Rough figures, taken from calculations and perturbed at random

GeO2 [P42/mnm], interstitial Fe diffusion, rutile, charge +3, unpaired electrons: 1 by approximate r2SCAN (remark: By the program's test, r2SCAN's top is a crossing of two electronic states, and not a smooth saddle; If the spin changes on the way, to 3 unpaired electrons, the barrier in r2SCAN in the smaller cell could be as low as 1.03 eV; If the spin changes on the way, to 5 unpaired electrons, the barrier in r2SCAN could be as low as 0.42 eV; In HSE06 the form with 5 unpaired electrons is 0.19 eV lower, and its own barrier is 0.32 eV) → migration barrier (along [0 0 1]) 1.65 eV
silicon, As_Si substitutional defect next to F at an interstitial site by approximate HSE06 → complex binding energy, As_Si(+1) + F_i(+1) → As_Si–F_i(+2) -0.37 eV
zinc-blende GaAs, complex of a vacancy left by a missing Ga atom and a single H interstitial at nearest-neighbour separation by approximate HSE06 (remark: v_Ga–H_i can rearrange into a lower defect) → ε(0/-1) measured down from the conduction band edge 0.91 eV
hexagonal La2O3 [P-3m1], nearest-neighbour pair of Y on the La sublattice and an extra H atom between lattice sites by approximate HSE06 → binding energy with the Fermi level at the host's own trapped hole's level 0.09 eV
wurtzite AlN [P63mc], O substituting for N paired with Zr in place of one Al atom by approximate HSE06 → energy of the 0/-1 transition below the conduction band bottom 0.88 eV
rhombohedral LaAlO3, Hf on the Al sublattice as a nearest neighbour of F occupying one O site by approximate HSE06 → binding energy (positive if they attract) (between neutral defects) 0.18 eV
wurtzite ZnO, first-neighbour pair formed by Ag substituting for Zn and interstitial Zn by approximate HSE06 → binding energy for all-neutral constituents 3.64 eV
Pt [Fm-3m], N migration by the interstitial mechanism, fcc by approximate r2SCAN → migration barrier (in all three dimensions) 1.96 eV
zinc-blende GaSb, Hf_Ga bound to a nearest-neighbour Ga vacancy carrying total charge -2 by approximate r2SCAN (remark: At the lowest form or the saddle a carrier is only weakly bound, and spreads over much of the supercell) → long-range migration barrier (in all three dimensions) 1.98 eV
MgO [Fm-3m], F-on-O substitution and substitutional F on the O site on neighbouring sites by approximate HSE06 → binding energy of the neutral pair 0.06 eV
bixbyite Sc2O3, one H atom in an interstitial position as a nearest neighbour of a single Sc vacancy by approximate HSE06 → reaction energy gain for v_Sc(-3) + H_i(+1) → v_Sc–H_i(-2) 1.57 eV
wurtzite GaN, Ca replacing a Ga atom beside substitutional Ca on the Ga sublattice by approximate HSE06 → binding energy (positive if they attract) (Fermi level at the conduction band's bottom) -0.78 eV
HfO2 [Pca21], Y occupying one Hf site and a single Si atom replacing Hf on neighbouring sites by approximate HSE06 → binding energy of the pair in charge state -1 0.71 eV
W [Im-3m], W-site Nb with an adjacent W vacancy, bcc by approximate r2SCAN → rate-limiting migration barrier (in all three dimensions) 1.89 eV
monoclinic ZrO2, Ga on Zr's site next to Ge on Zr's site by approximate HSE06 → ε(-1/-3) − E_V 3.93 eV
In2O3, Co atom at an interstitial site, q = +2, bixbyite, unpaired electrons: 3 by approximate r2SCAN → rate-limiting migration barrier (in all three dimensions) 0.25 eV
α-quartz SiO2, N at an O site paired with an extra, interstitial Li atom by approximate HSE06 → ε(+1/0) above the valence band maximum 2.69 eV
diamond, As-on-C substitution next to As on the C sublattice by approximate HSE06 (remark: As_C–As_C(0) has rearranged away from the named sites; the host may rearrange around As_C–As_C(0); As_C–As_C(0) may not be converged) → energy of the +2/0 transition above the valence band top 3.41 eV
Hf0.5Zr0.5O2 in hafnia's polar orthorhombic form, with Hf and Zr in alternate (001) planes, single Sc atom replacing Hf immediately neighbouring a single O vacancy by approximate HSE06 → transition level above valence band (+2/+1) 0.38 eV
Si3N4 [P63/m], Ar migration by the interstitial mechanism, β-phase, charge 0 by approximate HSE06 → migration barrier (along [0 0 1]) 0.09 eV
α-Al2O3, Ga on Al's site next to La on Al's site by approximate HSE06 → ε(0/-2) above the valence band maximum 7.24 eV
SnO2 [P42/mnm], diffusing Fe interstitials carrying total charge +3, rutile, unpaired electrons: 5 by approximate r2SCAN → rate-limiting migration barrier (along [0 0 1]) 0.4 eV
β-Ga2O3, complex of Be in place of one Ga atom and Zn in place of one Ga atom by approximate HSE06 (remark: the host may rearrange around Be_Ga–Zn_Ga(+2); the host may rearrange around Be_Ga–Zn_Ga(+1)) → +2/+1 thermodynamic level (from VBM) 0.57 eV
BN [F-43m], O_N-Si_B complex by approximate HSE06 → thermodynamic +2/0 level above the valence band 3.63 eV